{"compound": "amorphous Fe0.84Co0.14Ga0.02", "method": "ML-DFT (r2SCAN)", "remark": "a learned potential made the glass", "formation energy per atom [eV atom⁻¹]": 0.09}
{"compound": "amorphous Si67H25N8 at 2.060 g/cm³", "method": "ML-r²SCAN+rVV10", "remark": "a learned potential made the glass", "formation energy per atom [eV atom⁻¹]": 0.07}
{"compound": "amorphous Ta0.68Bi0.3Ge0.02O2.19", "method": "ML-r²SCAN+rVV10", "remark": "a learned potential made the glass", "formation energy per atom [eV atom⁻¹]": -2.62}
{"compound": "amorphous Al0.44Si0.32Hf0.24O1.78", "method": "ML-r²SCAN+rVV10", "remark": "a learned potential made the glass", "formation energy per atom [eV atom⁻¹]": -3.24}
{"compound": "amorphous Si0.81B0.13Al0.06O1.9", "method": "ML-r²SCAN+rVV10", "remark": "a learned potential made the glass", "formation energy per atom [eV atom⁻¹]": -2.93}
{"compound": "amorphous In4Se96", "method": "ML-r²SCAN+rVV10", "remark": "a learned potential made the glass", "formation energy per atom [eV atom⁻¹]": 0.04}
{"compound": "amorphous silicon boron magnesium oxynitride (B/(Si+B+Mg) = 0.24, Mg/(Si+B+Mg) = 0.04, N/(N+O) = 0.36)", "method": "ML-r²SCAN+rVV10", "remark": "a learned potential made the glass", "formation energy per atom [eV atom⁻¹]": -2.11}
{"compound": "amorphous Hf0.69W0.29Ta0.02", "method": "ML-DFT (r2SCAN)", "remark": "a learned potential made the glass", "formation energy per atom [eV atom⁻¹]": 0.20}
{"compound": "amorphous Si83Ti13Zn4 oxide", "method": "ML-r²SCAN+rVV10", "remark": "a learned potential made the glass", "formation energy per atom [eV atom⁻¹]": -2.98}
{"compound": "amorphous W0.51Mo0.11B0.28N0.1", "method": "ML-DFT (r2SCAN)", "remark": "a learned potential made the glass", "formation energy per atom [eV atom⁻¹]": 0.04}
{"compound": "amorphous Ti46Ta31Cu23", "method": "ML-DFT (r2SCAN)", "remark": "a learned potential made the glass", "formation energy per atom [eV atom⁻¹]": 0.12}
{"compound": "amorphous Bi53In47 oxynitride with 50% N", "method": "ML-r²SCAN+rVV10", "remark": "a learned potential made the glass", "formation energy per atom [eV atom⁻¹]": -0.74}
{"compound": "amorphous Ga0.05Se0.42S0.53", "method": "ML-r²SCAN+rVV10", "remark": "a learned potential made the glass", "formation energy per atom [eV atom⁻¹]": 0.04}
{"compound": "amorphous Mg0.44Mo0.34Se0.22", "method": "ML-r²SCAN+rVV10", "remark": "a learned potential made the glass", "formation energy per atom [eV atom⁻¹]": -0.22}
{"compound": "amorphous B0.54Si0.21Al0.17Ta0.08O1.69", "method": "ML-r²SCAN+rVV10", "remark": "a learned potential made the glass", "formation energy per atom [eV atom⁻¹]": -2.76}
{"compound": "amorphous Zn31Hf25Si23In21 oxide", "method": "ML-r²SCAN+rVV10", "remark": "a learned potential made the glass", "formation energy per atom [eV atom⁻¹]": -2.59}
{"compound": "amorphous Sn0.14In0.11S0.75", "method": "ML-r²SCAN+rVV10", "remark": "a learned potential made the glass", "formation energy per atom [eV atom⁻¹]": -0.21}
{"compound": "amorphous Ta73Hf21Bi6 oxide", "method": "ML-r²SCAN+rVV10", "remark": "a learned potential made the glass", "formation energy per atom [eV atom⁻¹]": -3.09}
{"compound": "amorphous Si0.62Ca0.3Zr0.08O1.7", "method": "ML-r²SCAN+rVV10", "remark": "a learned potential made the glass", "formation energy per atom [eV atom⁻¹]": -3.16}
{"compound": "amorphous Zn0.45In0.25Ga0.25Al0.05O1.28", "method": "ML-r²SCAN+rVV10", "remark": "a learned potential made the glass", "formation energy per atom [eV atom⁻¹]": -1.82}
{"compound": "amorphous Ag0.18Ga0.08Si0.17S0.57", "method": "ML-r²SCAN+rVV10", "remark": "a learned potential made the glass", "formation energy per atom [eV atom⁻¹]": -0.48}
{"compound": "amorphous Zn0.25Ga0.1Te0.65", "method": "ML-r²SCAN+rVV10", "remark": "a learned potential made the glass", "formation energy per atom [eV atom⁻¹]": -0.24}
{"compound": "amorphous Ta0.55B0.28K0.17O1.88", "method": "ML-r²SCAN+rVV10", "remark": "a learned potential made the glass", "formation energy per atom [eV atom⁻¹]": -2.84}
{"compound": "amorphous Sn0.44Ga0.31Zn0.25O1.59", "method": "ML-r²SCAN+rVV10", "remark": "a learned potential made the glass", "formation energy per atom [eV atom⁻¹]": -1.79}
{"compound": "amorphous Pt71Zn29 oxide", "method": "ML-r²SCAN+rVV10", "remark": "a learned potential made the glass", "formation energy per atom [eV atom⁻¹]": -1.19}
{"compound": "amorphous Al0.71Si0.16Ba0.13O1.51", "method": "ML-r²SCAN+rVV10", "remark": "a learned potential made the glass", "formation energy per atom [eV atom⁻¹]": -3.21}
{"compound": "amorphous Zr0.74Nb0.26O2.13", "method": "ML-r²SCAN+rVV10", "remark": "a learned potential made the glass", "formation energy per atom [eV atom⁻¹]": -3.43}
{"compound": "amorphous Si3Se72Te25", "method": "ML-r²SCAN+rVV10", "remark": "a learned potential made the glass", "formation energy per atom [eV atom⁻¹]": 0.07}
{"compound": "amorphous W70P19N6Ta5", "method": "ML-DFT (r2SCAN)", "remark": "a learned potential made the glass", "formation energy per atom [eV atom⁻¹]": 0.10}
{"compound": "amorphous Sn0.48N0.19H0.33 (2.117 g/cm3)", "method": "ML-r²SCAN+rVV10", "remark": "a learned potential made the glass", "formation energy per atom [eV atom⁻¹]": 0.01}
{"compound": "amorphous Hf0.53P0.23B0.14Si0.1O2.04", "method": "ML-r²SCAN+rVV10", "remark": "a learned potential made the glass", "formation energy per atom [eV atom⁻¹]": -3.18}
{"compound": "amorphous lead strontium barium oxynitride (Sr/(Pb+Sr+Ba) = 0.38, Ba/(Pb+Sr+Ba) = 0.14, N/(N+O) = 0.49)", "method": "ML-r²SCAN+rVV10", "remark": "a learned potential made the glass", "formation energy per atom [eV atom⁻¹]": -1.39}